Predictions of a model fitted to DFT (not calculations)

Calculations on a film of FeAl on SiGe(100) with ML-r²SCAN yield an interface energy of 0.92 J/m². Calculations on a film of TiSb on AlN(10-10) with ML-r²SCAN yield an interface energy of 1.88 J/m². With ML-r²SCAN, we obtain for TiIr on GaAs(110) an interface energy of 0.74 J/m². Calculations on a film of Zr2Cu on AlGaAs2(110) with ML-r²SCAN yield an interface energy of -0.52 J/m². With ML-r²SCAN, we obtain for CuGa2 on c-BN(001) an interface energy of 4.31 J/m². Calculations on a film of Ti4P3 on AlGaSb2(001) with ML-r²SCAN yield an interface energy of 1.08 J/m². Calculations on a film of ScPt on AlAs(001) with ML-r²SCAN yield an interface energy of 0.49 J/m². Calculations on a film of YC2 on GaN(0001) with ML-r²SCAN yield an interface energy of 0.73 J/m². With ML-r²SCAN, we obtain for a film of Lu3Si5 on ZnTe(110) an interface energy of 0.10 J/m². Calculations on V5Si3 on InAlP2(001) with ML-r²SCAN yield an interface energy of 1.01 J/m². With ML-r²SCAN, we obtain for Ti5Sn3 on GaN(0001) an interface energy of -0.17 J/m². With ML-r²SCAN, we obtain for a film of ZrNi on F-terminated diamond(100) an interface energy of -2.41 J/m².